Machine-learning estimates, not calculations

According to ML-r2SCAN, vanadium diffusing interstitially in 3C-silicon carbide (charge state 0) has a migration barrier of 2.02 eV. At the ML-r2SCAN level, Mn diffusing interstitially in rock salt magnesium oxide (charge state +1) shows a migration barrier of 0.39 eV. According to estimated r2SCAN, Sb diffusing interstitially in cuprite cuprous oxide (charge state +3) has a migration barrier of 1.02 eV. According to estimated r2SCAN, As diffusing interstitially in rutile germanium dioxide (charge state +5) has a migration barrier of 1.17 eV. According to surrogate r2SCAN, Mo diffusing interstitially in monoclinic zirconia (charge state +4) has a migration barrier of 2.22 eV. According to estimated r2SCAN, diffusion of the La_Zn-V_Zn complex in zinc blende ZnTe (charge state -1) has a migration barrier of 1.66 eV. At the surrogate r2SCAN level, W migration by the interstitial mechanism in Al2O3 (R-3c) (corundum, charge +6) shows a migration barrier of 4.9 eV. At the surrogate r2SCAN level, Zn diffusing interstitially in diamond-cubic carbon (charge state +1) shows a migration barrier of 0.89 eV. According to ML-r2SCAN, vanadium diffusing interstitially in fluorite-type calcium fluoride (charge state +2) has a migration barrier of 2.34 eV. According to ML-estimated r2SCAN, diffusion of the Hf_Y-V_Y complex in rhombohedral yttrium oxyfluoride (charge state -2) has a migration barrier of 3.33 eV. According to ML-estimated r2SCAN, diffusion of the P_O-V_O complex in polar orthorhombic hafnium oxide (charge state +1) has a migration barrier of 1.72 eV. At the ML-predicted r2SCAN level, Re diffusing interstitially in α-quartz silica (charge state +2) shows a migration barrier of 1.01 eV. At the ML-HSE06 level, Cu diffusing interstitially in zinc blende boron nitride (charge state 0) shows a migration barrier of 0.57 eV. According to ML-estimated r2SCAN, Hf diffusing interstitially in garnet YAG (charge state +2) has a migration barrier of 1.44 eV. According to ML-predicted r2SCAN, diffusion of the As_O-V_O complex in wurtzite beryllium oxide (charge state -1) has a migration barrier of 4.9 eV.